Approximate values: calculated results with some random noise added.

Our approximate hybrid DFT (HSE06) estimate of the complex binding energy for C_N⁰ + Sn_Ga¹⁺ ⇌ (C_N–Sn_Ga)¹⁺ (positive = bound) for the C_N–Sn_Ga center in hexagonal GaN is about 0.4 eV.
The work of separation per unit area for orthorhombic SrY₂O₄(100) on a trigonal Pd₃P₂S₈(0001) substrate, according to approximate r2SCAN+rVV10, is 0.08 J m⁻².
In the case of Arᵢ diffusion in α-quartz SiO₂ (#154, neutral charge state), the E_mig along [0 0 1] from approximate hybrid DFT (HSE06) is about 0.7 eV.
We consider gold-vacancy-assisted migration of gold-site silicon in fcc Au (#225), for which the approximate DFT (r2SCAN) vacancy–solute binding energy (positive values indicate attraction) is 0.34 eV.
Note that the approximate hybrid DFT (HSE06) complex binding energy for Mg_Si²⁻ + P_Si¹⁻ ⇌ (Mg_Si–P_Si)³⁻ (positive = bound) for the Mg_Si–P_Si center in β-Si₃N₄ is 0.04 eV.
Within the approximate r2SCAN+rVV10 with HSE06 band edges approximation, the electron barrier height for Sb(0001)/zircon-structured YVO₄(100) takes the value about 0.2 eV.
Modelling Pt with Sb in solid solution (900 K) with approximate DFT (r2SCAN), one finds that the ΔG_seg (bulk → GB) is -0.54 eV.
Estimated solute partitioning energy from silicon into Si₀.₇₅Ge₀.₂₅ for an interstitial copper impurity at the film-substrate interface of Si₀.₇₅Ge₀.₂₅ on Si(001) (1.69×10¹⁴ atoms/cm²) (remark: the alloy is an ordered stand-in) (approximate DFT (r2SCAN)): about 0.10 eV.
Q: What is the approximate hybrid DFT (HSE06) complex binding energy for neutral pair from neutral constituents (positive = bound) for the Be_Al–Zn_Al center in wurtzite AlN (#186)? A: 0.0 eV.
Property: interface segregation energy with respect to a bulk-like site in AlN; system: O replacing N at the interface between AlN and the GaN(0001) substrate (2.85×10¹⁴ atoms/cm²); approximate hybrid DFT (HSE06) value: -0.4 eV.
Within approximate hybrid DFT (HSE06), the site-energy difference ΔE (Al₀.₂₅Ga₀.₇₅As interior − GaAs interior) for the Mg-for-Al or Mg-for-Ga substitution at the heterointerface of Al₀.₂₅Ga₀.₇₅As on (001)-oriented GaAs (1.56×10¹⁴ atoms/cm²) comes to -0.06 eV.
